Surrogate-model predictions

Calculations on the nearest-neighbour configuration of substitutional Zn on the C site and an extra N atom between lattice sites in 4H-SiC (P63mc) with ML-HSE06 (remark: shallow levels aren't counted) yield a position of the -1/-2 level above the VBM of 2.86 eV.
With ML-HSE06, we obtain for Ga occupying one Zr site as a nearest neighbour of one Te atom in place of a host O atom in Hf0.5Zr0.5O2 in hafnia's polar orthorhombic form, with Hf and Zr in alternate (001) planes (remark: shallow levels aren't counted) a location of ε(+5/+3) above the valence band edge of 1.1 eV.